Formula; Space group; Case; Functional; Valence band maximum below the vacuum level [eV]
FeSr3O4F(001); I4/mcm, #140; from the bulk band edges; ML-r²SCAN; 3.89
CaSn(BO3)2; R-3; (10-14) surface, from the bulk band edges; ML-r²SCAN; 7.47
NiAuPO4(100); P-1, #2; from the bulk band edges; ML-r2SCAN+U; 6.36
Y4Si2Te7S3(101); I41/amd, #141; from the bulk band edges; ML-HSE; 5.63